crystal, space group, functional, g(EF) [per eV per atom]
VCo₂NiGa₄, "Amm2, no. 38", ML-r2SCAN, 0.386
Pd4NiP12, Im-3, ML-r2SCAN+rVV10, 0.469
SrCeIn, "Pnma, no. 62", ML-r2SCAN, 0.214
Ba₅HfCu₂PdPt, "Pmma, no. 51", ML-r2SCAN+rVV10, 0.622
TaC₆, "R3̄m, no. 166", ML-r2SCAN, 0.216
CaGa2Si2Ru4, Pbam, ML-r2SCAN, 0.541
Mg₄Cu₁₂Ge₁₆Pd₉Pt₃, "I4/m, no. 87", ML-r2SCAN, 0.297
Ta₁₀Nb₂₀Bi₆P₉C₁₅, "P4mm, no. 99", ML-r2SCAN, 0.338
BaLi₁₀Zn₄PtAu₈, "P4mm, no. 99", ML-r2SCAN, 0.284
Ta₂Ag₉Pt₁₀, "P3, no. 143", ML-r2SCAN, 0.331
WVB, "Pnma, no. 62", ML-r2SCAN, 0.324
Y₆RhB₂, "P6̄2m, no. 189", ML-r2SCAN+rVV10, 0.74